Estimated by a model fitted to DFT

Pbcn Mo2C(010) on Fm-3m Rb2S(111) by surrogate r2SCAN+rVV10 (remark: this method failed a lab check: work of separation) → ideal work of separation 0.92 J m-2
film of rubidium selenide (110) (Fm-3m) on strontium zirconate (110) (Pm-3m) by surrogate r2SCAN+rVV10 → ideal work of separation 0.83 J m-2
AgMg(110) on top of TiO2-terminated strontium titanate (001) by surrogate r2SCAN+rVV10 (remark: this method failed a lab check: a work of adhesion's change between two substrates) → ideal work of separation 1.29 J m-2
Pm-3m NbRh3(110) on Pm-3m HfIr3(100) by surrogate r2SCAN+rVV10 → ideal work of separation 5.88 J m-2
film of arsenic triselenide (010) (P2_1/c) on calcium chloride (010) (Pnnm) by surrogate r2SCAN+rVV10 → ideal work of separation 0.27 J m-2
film of vanadium aluminum carbide (10-10) (P6_3/mmc) on iridium oxide (100) (P4_2/mnm) by surrogate r2SCAN+rVV10 → ideal work of separation 3.17 J m-2
R-3m Bi(01-15) on Cmce Ga(100) by surrogate r2SCAN+rVV10 → ideal work of separation 0.78 J m-2
gold(001) on top of Li-terminated lithium aluminate (101) by surrogate r2SCAN+rVV10 (remark: this method failed a lab check: a work of adhesion's change between two substrates) → ideal work of separation 0.63 J m-2